formula & symmetry & case & theory & remark & result \\
\hline
tetragonal SrIn$_4$Si$_2$Pt$_2$O$_{15}$ & P$\bar{4}$2m, #111 & - & ML-hybrid DFT (HSE06) & - & electronic contribution to the dielectric constant 4.11 \\
monoclinic Sc$_4$B$_6$O$_{15}$ & C2/c, #15 & (001) slab & ML-DFT (r2SCAN) & - & VBM depth below vacuum 7.26 eV \\
trigonal Hf$_2$Zn$_2$GePd & P3m1, #156 & - & ML-DFT (r2SCAN) & - & E$_f$ -0.51 eV atom⁻¹ \\
zinc-blende AlSb & - & temperature: 300 & ML-r²SCAN+rVV10 & - & r2SCAN-BTE orientationally averaged lattice thermal conductivity at 300 K in the isotopically pure limit 62 W m⁻¹ K⁻¹ \\
NbIr3 on InP(110) & - & - & ML-DFT (r2SCAN) & - & specific interfacial energy 1.05 J m⁻² \\
amorphous Hf54Y46 oxynitride with 35% N & - & - & ML-DFT (r2SCAN) & a learned potential made the glass & static dielectric constant 21.6 \\
amorphous Ta0.8Si0.2O0.97N0.42 on 4H-SiC & - & - & ML-r²SCAN with hybrid band edges & a learned potential made the glass; this method failed a lab check & conduction band offset (CBO, Ta$_{0.8}$Si$_{0.2}$O$_{0.97}$N$_{0.42}$ relative to 4H-SiC) -0.05 eV \\
CuBa2ZnO4 & Imma & - & ML-hybrid DFT (HSE06) & - & E$_f$ -1.87 eV atom⁻¹ \\